- interface between K(110) and TiO$_{2}$(101) (anatase type): ML-r2SCAN+rVV10 with HSE06 band edges Schottky barrier height for electrons 0.0 eV
- film of Mg(0001) on HoS(100): ML-r2SCAN+rVV10 (remark: this method failed a lab check) ideal work of separation 0.9 J/m2
- Mg$_{5}$TeSe$_{3}$S (space group R$\bar{3}$m): ML-r2SCAN, without spin-orbit coupling, over all directions effective mass of electrons 0.3 m₀
- Ti$_{3}$Cu$_{4}$/SiGe(110) metal-semiconductor junction: ML-r2SCAN with HSE06 band edges (remark: this method failed a lab check) Schottky barrier height for electrons 0.6 eV
- BaHg$_{2}$Ge$_{2}$As$_{2}$S$_{10}$ (space group I$\bar{4}$), for T = 300 K: ML-r2SCAN meta-GGA phonon thermal conductivity of the isotopically pure crystal 0.5 W/(m K)
- Cd$_{2}$GeP$_{4}$ (space group Pnma), interstitial phosphorus diffusion, path: the easiest: ML-r2SCAN+rVV10 on a learned potential's paths activation barrier for hopping 0.7 eV
- C15H13Br3EuAs3O (space group P-1): ML-HSE06 hybrid DFT estimated bandgap 1.2 eV
- Ti$_{6}$MnP$_{2}$ (space group P$\bar{6}$2m): ML-revTPSS E$_{f}$ -0.8 eV per atom
- Cu$_{3}$CdF$_{8}$ (space group P$\bar{3}$): ML-r2SCAN+U and HSE06 static dielectric constant ε$_{0}$ 7
- interface between CuPd(110) and rock salt-type MgO(110): ML-r2SCAN+rVV10 with HSE06 band edges Schottky barrier height for electrons 3.5 eV
- LaMn2AuTe2S12 (space group P-1), (001) surface: ML-r2SCAN meta-GGA E$_{ads}$(H) from r2SCAN 0.1 eV
- Sc$_{2}$MoO$_{6}$ (space group P$\bar{3}$1m), iridium at the molybdenum position: an ML model of the study of a defect (r2SCAN, against HSE06's band edges) (remark: further charges may be stable) E$_{f}$(defect) at E$_{F}$ = (E$_{V}$ + E$_{C}$)/2 for the most favorable chemical potentials 2.1 eV
- Rb$_{2}$AsTe$_{3}$ (space group P2$_{1}$/c): ML-r2SCAN+rVV10 shear modulus 6 GPa
- YIn$_{7}$N$_{8}$ (space group Cm): ML-G₀W₀@HSE06 with spin-orbit coupling estimated bandgap 1.2 eV
- Ba$_{2}$Zr$_{2}$O$_{5}$(211) surface (space group Imma): ML-r2SCAN meta-GGA E$_{surf}$ 1.0 J/m2
- amorphous As87Al13 oxide: ML-r2SCAN meta-GGA (remark: a learned potential made the glass) formation energy -2.0 eV per atom